rhombohedral YScPa2O8 (space group R-3, rhombohedral), ytterbium atom occupying a scandium lattice site by ML-r2SCAN with HSE06 band edges (remark: further charges may be stable) => charge-state transition level (0/1-) referenced to the VBM 4.01 eV
orthorhombic MgPdPt2O6 (space group Cmmm, orthorhombic), carbon atom occupying an oxygen lattice site by ML-r2SCAN with HSE06 band edges (remark: further charges may be stable) => charge-state transition level (0/1-) referenced to the VBM 0.96 eV
Mg3ZnO4 (space group P-43m), Li on Mg's site by ML-HSE06 hybrid DFT (remark: further charges may be stable) => charge-state transition level (0/1-) referenced to the VBM 1.09 eV
half-Heusler TaRuSb, tungsten atom occupying an antimony lattice site by ML-r2SCAN with HSE06 band edges (remark: further charges may be stable) => charge-state transition level (0/1-) referenced to the VBM 0.80 eV
orthorhombic Pa2Se5 (space group Pbcn, orthorhombic), nitrogen atom occupying a selenium lattice site by ML-HSE06 hybrid DFT (remark: further charges may be stable) => charge-state transition level (0/1-) referenced to the VBM 0.02 eV
tetragonal Rb2AlBS4 (space group I-4, tetragonal), silicon atom occupying a boron lattice site by ML-HSE06 hybrid DFT (remark: further charges may be stable) => charge-state transition level (0/1-) referenced to the VBM 3.09 eV
rhombohedral YAl3(BO3)4 (space group R32, rhombohedral), iridium atom occupying an yttrium lattice site by ML-HSE06 hybrid DFT (remark: further charges may be stable) => charge-state transition level (0/1-) referenced to the VBM 3.68 eV
monoclinic SiAs (space group C2/m, monoclinic), germanium atom occupying an arsenic lattice site by ML-DD-RSH-CAM (remark: further charges may be stable) => charge-state transition level (0/1-) referenced to the VBM 0.25 eV
triclinic HfZr3O8 (space group P1, triclinic), vacancy on the oxygen sublattice by ML-r2SCAN with HSE06 band edges (remark: further charges may be stable) => charge-state transition level (0/1-) referenced to the VBM 4.90 eV
monoclinic LaBO3 (space group P21/m, monoclinic), titanium atom occupying an oxygen lattice site by ML-r2SCAN with HSE06 band edges (remark: further charges may be stable) => charge-state transition level (0/1-) referenced to the VBM 4.31 eV
tetragonal CdV2S4 (space group I4122, tetragonal), nitrogen atom occupying a sulfur lattice site by ML-HSE06 hybrid DFT (remark: further charges may be stable) => charge-state transition level (0/1-) referenced to the VBM 0.42 eV
monoclinic Ba3Si2As4 (space group C2/c, monoclinic), oxygen atom occupying an arsenic lattice site by ML-r2SCAN+rVV10 with HSE06 band edges (remark: further charges may be stable) => charge-state transition level (0/1-) referenced to the VBM 1.37 eV
monoclinic AgIrF5 (space group C2/c, monoclinic), vacancy on the iridium sublattice by ML-HSE06 hybrid DFT (remark: further charges may be stable) => charge-state transition level (0/1-) referenced to the VBM 0.89 eV
tetragonal La2Ag2O2TeSe (space group P4mm, tetragonal), nitrogen atom occupying an oxygen lattice site by ML-r2SCAN with HSE06 band edges (remark: further charges may be stable) => charge-state transition level (0/1-) referenced to the VBM 0.00 eV
SrZr(PO4)2 (space group P-1), Ga on Sr's site by ML-r2SCAN with HSE06 band edges (remark: further charges may be stable) => charge-state transition level (0/1-) referenced to the VBM 3.28 eV
hexagonal RbLiU2S5 (space group P63, hexagonal), fluorine atom occupying a sulfur lattice site by ML-HSE06 hybrid DFT (remark: further charges may be stable) => charge-state transition level (0/1-) referenced to the VBM 1.96 eV